{"compound": "Ccce AuSn4(001) on P4/nmm BaHfN2(001)", "method": "ML-r2SCAN+rVV10", "shortest interfacial contact distance [Å]": 2.1}
{"compound": "Pt(111) [Fm-3m] on a HfB2(11-20) [P6/mmm] substrate", "method": "ML-r2SCAN+rVV10", "shortest interfacial contact distance [Å]": 2.1}
{"compound": "P63/mmc NbSe2(0001) on Pnma GdGaO3(001)", "method": "ML-r2SCAN+rVV10", "shortest interfacial contact distance [Å]": 2.9}
{"compound": "P-3m1 HfS2(0001) on R-3m Ti5Al2C3(0001)", "method": "ML-r2SCAN+rVV10", "shortest interfacial contact distance [Å]": 2.4}
{"compound": "NbRh3(110) [Pm-3m] on a Ca3VN3(100) [Cmcm] substrate", "method": "ML-r2SCAN+rVV10", "shortest interfacial contact distance [Å]": 2.0}
{"compound": "Ti3AlC(110) [Pm-3m] on a Si(110) [Fd-3m] substrate", "method": "ML-r2SCAN+rVV10", "shortest interfacial contact distance [Å]": 2.4}
{"compound": "R-3m RbLuS2(10-14) on R3m MoS2(0001)", "method": "ML-r2SCAN+rVV10", "shortest interfacial contact distance [Å]": 3.3}
{"compound": "Fm-3m Pd(110) on Cmcm TiSi2(010)", "method": "ML-r2SCAN+rVV10", "shortest interfacial contact distance [Å]": 2.3}
{"compound": "BaF2(111) [Fm-3m] on a Ca4P2O(001) [I4/mmm] substrate", "method": "ML-r2SCAN+rVV10", "shortest interfacial contact distance [Å]": 2.2}
{"compound": "TiSb2(112) [I4/mcm] on a CdS(10-10) [P63mc] substrate", "method": "ML-r2SCAN+rVV10", "shortest interfacial contact distance [Å]": 2.5}
{"compound": "Er(10-10) [P63/mmc] on a CoSn(10-10) [P6/mmm] substrate", "method": "ML-r2SCAN+rVV10", "shortest interfacial contact distance [Å]": 2.5}
{"compound": "Nb3Ge(110) [Pm-3n] on a SiO2(10-10) [P3221] substrate", "method": "ML-r2SCAN+rVV10", "shortest interfacial contact distance [Å]": 2.0}
{"compound": "R-3m Y2C(10-14) on I-42d CuGaS2(110)", "method": "ML-r2SCAN+rVV10", "shortest interfacial contact distance [Å]": 2.0}
{"compound": "P63/mmc WS2(0001) on P-3m1 BaMg2As2(10-11)", "method": "ML-r2SCAN+rVV10", "shortest interfacial contact distance [Å]": 2.8}
{"compound": "Mo(110) [Im-3m] on a LaMg3(111) [Fm-3m] substrate", "method": "ML-r2SCAN+rVV10", "shortest interfacial contact distance [Å]": 2.7}
{"compound": "HoMg(110) [Pm-3m] on a SrCl2(111) [Fm-3m] substrate", "method": "ML-r2SCAN+rVV10", "shortest interfacial contact distance [Å]": 2.7}
{"compound": "Gd2BiO2(103) [I4/mmm] on a ZnTe(100) [F-43m] substrate", "method": "ML-r2SCAN+rVV10", "shortest interfacial contact distance [Å]": 2.0}
{"compound": "TaB2(0001) [P6/mmm] on a ScNbO4(010) [P2/c] substrate", "method": "ML-r2SCAN+rVV10", "shortest interfacial contact distance [Å]": 2.1}
{"compound": "Fm-3m Th(110) on Pnna GeAsSe(001), fit 2", "method": "ML-r2SCAN+rVV10", "shortest interfacial contact distance [Å]": 2.8}
{"compound": "Ta2Si(101) [I4/mcm] on a CuGaS2(110) [I-42d] substrate", "method": "ML-r2SCAN+rVV10", "shortest interfacial contact distance [Å]": 2.3}
{"compound": "DyCl3(001) [Cmcm] on a HfZrO4(001) [P21] [ferroelectric hafnia (100)] substrate", "method": "ML-r2SCAN+rVV10", "shortest interfacial contact distance [Å]": 2.4}
{"compound": "HoRh(110) [Pm-3m] on a GaAs(100) [F-43m] substrate", "method": "ML-r2SCAN+rVV10", "shortest interfacial contact distance [Å]": 2.4}
{"compound": "C2/c ZrMo2O8(001) on Cmcm La3TaO7(001)", "method": "ML-r2SCAN+rVV10", "shortest interfacial contact distance [Å]": 1.9}
{"compound": "TaB(111) [Cmcm] on a Pd16S7(110) [I-43m] substrate", "method": "ML-r2SCAN+rVV10", "shortest interfacial contact distance [Å]": 2.0}